Machine-learning estimates for real and hypothetical materials (not simulated directly):

Calculations on the (3 1 1) face of ScFe (space group #227) with ML-r2SCAN yield a specific surface energy of 1.64 J/m².

With ML-r2SCAN, we obtain for the (1 2 1) face of Sr3Pd2Ag9 (space group #71) a specific surface energy of 0.79 J/m².

Calculations on the (3 1 1) face of Tc2AlSi (space group #225) with ML-r2SCAN yield a specific surface energy of 2.43 J/m².

Calculations on the (1 1 1) face of Sc4Pd2C (space group #227) with ML-r2SCAN yield a specific surface energy of 1.51 J/m².

Calculations on the (0001) surface of SnS (space group R3m) with ML-r2SCAN+D4 yield a specific surface energy of 0.23 J/m².

Calculations on the (1 2 0) face of Ge2SO7 (space group #31) with ML-r2SCAN+D4 yield a specific surface energy of 0.49 J/m².

With ML-r2SCAN, we obtain for the (1 1 0) face of Ir2ZrGe (space group #225) a specific surface energy of 0.88 J/m².

Calculations on the (150) surface of Hf3CSb (space group Cmcm) with ML-r2SCAN yield a specific surface energy of 1.68 J/m².